Estimates, from a fitted model

Columns: ML-estimated Debye θ [K]; ML-estimated bulk modulus [GPa]
SrCu2SnS2Se2, 245 49.1
Li2GePd3, 250 111
PS2, 205 13.0
NiLaBO, 394 134
EuSiPt<sub>4</sub>, 237 163
Nb<sub>2</sub>As<sub>0.74</sub>S<sub>0.26</sub>C, 484 209
Al2 Pr1 Sn2, 256 63
neodymium hafnium arsenide (Nd<sub>3</sub>HfAs<sub>5</sub>), 266 86
barium mercury iridium oxide (BaHgIr<sub>2</sub>O<sub>6</sub>) (C2/c, monoclinic), 270 134
rhodium silicide (Rh<sub>4</sub>Si<sub>5</sub>), 459 191
sodium strontium cadmium phosphide (Na<sub>12</sub>Sr<sub>7</sub>Cd<sub>2</sub>P<sub>10</sub>), 327 38.9
YMgGa2, 340 66
BaGa9Co2 (P6/mmm), 315 76
LiBCa<sub>4</sub>N<sub>4</sub>, 455 80
intermetallic ErBiRh, 199 108
bismuth telluride (BiTe<sub>2</sub>), 156 34.0
intermetallic PrZr<sub>13</sub>, 246 83
Li<sub>4</sub>NdGeAu<sub>3</sub>C<sub>3</sub>, 254 76
Sc3Fe2Te6, 214 42.4
CeRe2GaC, 274 175
CaNi13, 434 166
cerium potassium antimonide (CeK<sub>2</sub>Sb<sub>2</sub>), 170 24.5
niobium gallium oxide (NbGaO<sub>2</sub>), 392 103
intermetallic LiCs<sub>2</sub>, 59.6 2.83
potassium sodium bismuth oxide (KNa<sub>6</sub>BiO<sub>6</sub>), 378 52
CeCu4As12, 309 80
intermetallic LuZr<sub>6</sub>Sn<sub>6</sub> (P6/mmm, hexagonal), 326 105
intermetallic Hf<sub>6</sub>Sn<sub>16</sub>Ir<sub>7</sub>, 242 139
intermetallic WSc, 271 132
intermetallic DyAlPd<sub>2</sub>, 236 113
titanium aluminum indium silicide (Ti<sub>3.124</sub>Al<sub>0.6432</sub>In<sub>0.1608</sub>Si<sub>0.072</sub>), 435 113
Li1.44In1.38Ag0.38S0.8, 239 39.4